Predictions of a model fitted to DFT for materials that may not exist (not first-principles results)

Compound & Functional & Remark & Work of separation [J/m2] \\
\hline
Pbcn FeAl3Si2(100) on Fm-3m Cs2PtCl6(110) & ML-r2SCAN+rVV10 & this method failed a lab check & 1.08 \\
BaPd(111)/Ca₂Ge(100) junction & ML-r2SCAN+rVV10 & this method failed a lab check & 1.04 \\
hexagonal BN(0001)/AlGaAs₂(001) [zincblende (100)] junction & ML-r2SCAN+rVV10 & this method failed a lab check & 0.33 \\
Ir₃Si(001)/rhombohedral Au₂O₃(01-12) junction, lattice match 2 & ML-r2SCAN+rVV10 & this method failed a lab check & 3.64 \\